Estimates, from a fitted model

The ML-estimated static permittivity of H₆NaO₇Tc at room temperature is 5.5.
The ML-estimated static permittivity of Ba₅Nb₂As₂O₁₅ at room temperature is 10.0.
The ML-estimated static permittivity of scandium magnesium oxide (ScMgO₃) at room temperature is 16.1.
The ML-estimated static permittivity of Br₃Ho₂N (space group P1̄, #2) at room temperature is 10.9.